Estimated by a model fitted to DFT

When an In<sub>Hf</sub>-Be<sub>Hf</sub> pair in monoclinic HfO<sub>2</sub> is calculated with surrogate HSE06, the binding energy of the complex for neutral pair from neutral constituents (energy released on pairing) is 1.25 eV.

We ran ML-predicted HSE06 on a Na<sub>Zr</sub>-Ga<sub>O</sub> pair in baddeleyite (ZrO<sub>2</sub>) and found that its binding energy of the complex for (Ga<sub>O</sub>–Na<sub>Zr</sub>)<sup>-4</sup> from Ga<sub>O</sub><sup>-1</sup> + Na<sub>Zr</sub><sup>-3</sup> (energy released on pairing) is -0.15 eV.

We ran surrogate HSE06 on a Ga<sub>O</sub>-C<sub>Si</sub> pair in quartz (SiO<sub>2</sub>) [#154] and found that its binding energy of the complex for (C<sub>Si</sub>–Ga<sub>O</sub>)<sup>+3</sup> from C<sub>Si</sub><sup>0</sup> + Ga<sub>O</sub><sup>+3</sup> (energy released on pairing) is 3.46 eV.

We ran estimated HSE06 on a F<sub>i</sub>-Be<sub>i</sub> pair in GaN and found that its binding energy of the complex for (Be<sub>i</sub>–F<sub>i</sub>)<sup>+1</sup> from Be<sub>i</sub><sup>+2</sup> + F<sub>i</sub><sup>-1</sup> (energy released on pairing) is 1.62 eV.